Learned estimates of DFT results for materials that may not exist (not simulated directly)

Calculations on Mg3YAsP2 (Cmm2, #35) with ML-DFT-HSE06 yield an estimated band gap of 1.37 eV.

With ML-r2SCAN+rVV10, we obtain for Fm-3m NiSi2(111) on P6/mmm NdGa2(0001) (remark: this method failed a lab check) a work of separation of 2.69 J/m².

With ML-DFT-r2SCAN, we obtain for ZrIn8C7 (R-3m) a mean linear thermal expansion at 300 K of 8.6 ppm/K.

Calculations on amorphous Zr0.57Pb0.43O1.57 with ML-DFT-r2SCAN (remark: a learned potential made the glass) yield a static dielectric constant of 22.9.

Calculations on Bi2OS2(001) (P4/nmm) on an AlF3(0001) (R-3c) substrate with ML-r2SCAN+rVV10 (remark: this method failed a lab check) yield a work of separation of 0.45 J/m².

With ML-DFT-HSE06, we obtain for amorphous Si0.69La0.26Sc0.05O1.845 (remark: a learned potential made the glass) an estimated gap with tail states of 5.81 eV.

With ML-DD-RSH-CAM, we obtain for a lanthanum atom occupying a dysprosium lattice site (La_Dy) in dysprosium iodate (P21/c, #14) (remark: further charges may be stable; 4f levels left out) a transition level above valence band (0/-1) of 4.77 eV.

With ML-r2SCAN with HSE06 band edges, we obtain for LaZn on AlN(0001) (remark: this method failed a lab check) an electron barrier of 2.51 eV.